Note: every value here is a machine-learned estimate of the named method's result; none was calculated or measured. Some random noise has been added.

Evaluating the relaxed work of adhesion for the AgMg(110)/ZrO2(111) (baddeleyite structure) stack with 4.0e14 oxygen atoms per square centimetre between the layers (remark: this method failed a lab check: a work of adhesion's change between two substrates) with ML-r²SCAN+rVV10 gives 1.64 J/m2.
Note that the ML-r²SCAN+rVV10 relaxed work of separation for an overlayer of CoAl(110) on ZrO2(-111) (baddeleyite structure) with boron at a dose of 6.0e14 cm^-2 at the buried interface (remark: this method failed a lab check: a work of adhesion's change between two substrates) is 1.7 J/m2.
Based on ML-hybrid DFT (HSE06), the neutral-interstitial binding energy for diamond cubic Si (Fd$\bar{3}$m) containing the copper interstitial attached to the vacancy-dopant cluster B3V is estimated at about 2.81 eV.
The ML-hybrid DFT (HSE06) data give the interstitial trapping energy for a vacancy whose nearest neighbours include four Al in Ge (germanium) with interstitial vanadium attached (remark: all defects neutral) as about 2.9 eV.
Property: interfacial work of separation (both surfaces relaxed, impurity retained by the one that binds it more strongly); system: W(110) on TaN(110) (rock salt structure) with an amount of fluorine equivalent to 0.92 ML trapped beneath the film (remark: this method has passed no lab check, and failed one on pairs that react); ML-r²SCAN+rVV10 value: about 0.22 J/m2.
For the Zn_Si–Sc_i center in zinc-blende SiGe (ordered mixed crystal), ML-hybrid DFT (HSE06) gives the pair binding energy for neutral pair from neutral constituents (energy cost of separating the pair) as about 2.33 eV.
The ML-r²SCAN+rVV10 prediction for the separation energy per unit area (after relaxation, impurity kept on the side that minimizes the energy) of Cd(0001) bonded to B-ended HfB2(0001) (aluminium diboride structure) with oxygen at a dose of 3.9e14 cm^-2 in between (remark: this method has passed no lab check, and failed one on pairs that react) is 1.7 J/m2.
The ML-DFT (r2SCAN) number for the segregation energy (minimum dopant energy over interface sites minus its energy within the semiconductor) of the La3In/Si(001) interface with interstitial cobalt (remark: an idealized interface) is about -2.3 eV.
At the ML-hybrid DFT (HSE06) level, the binding energy (positive if they attract) (between neutral defects) for a nearest-neighbor Y_Ge–Ga_Si pair in zinc-blende Si0.5Ge0.5 (#216, alloy in an ordered configuration) is 0.7 eV.
With ML-DFT (r2SCAN), the impurity-modified work of separation for Mo(110) on C-ended W2C(110) (ζ-Fe2N structure) with a sheet density of 7.5e14 aluminum atoms per cm² trapped beneath the film (remark: not checked against measurements) is 3.58 J/m2.
Q: What is the ML-hybrid DFT (HSE06) interstitial binding energy (relative to the existing neutral cluster and a distant neutral interstitial, positive if bound) for Ge containing an interstitial oxygen atom attached to the Sn4V complex? A: about 1.5 eV.
The short answer is that the ML-DFT (r2SCAN) best-site segregation energy (interface minus semiconductor interior) for an interface between a-Al0.7Ca0.3O1.35 and SiGe3(001) containing the O_i defect (remark: an idealized interface; a learned potential made the glass) is about 0.52 eV.
This section concerns a vacancy with two Ge on neighbouring lattice sites in Si-I with a single fluorine interstitial attached, whose incremental binding energy (separate cluster and interstitial minus the combined complex, all neutral) in ML-hybrid DFT (HSE06) is 2.7 eV.
The table lists the ML-hybrid DFT (HSE06) binding energy (positive if they attract) (between neutral defects) for C on O's site next to interstitial W in tetragonal SrTiO3 (I4/mcm) as 4.9 eV.
Based on ML-hybrid DFT (HSE06), the binding energy (positive if they attract) (between neutral defects) for a nearest-neighbor B_Hf–In_Hf pair in HfO2 (Pca21) is estimated at 0.6 eV.
In the case of N on As's site next to Te on As's site in zinc-blende GaAs (F-43m), the pairing energy (neutral defects, positive = bound) from ML-hybrid DFT (HSE06) is 0.70 eV.
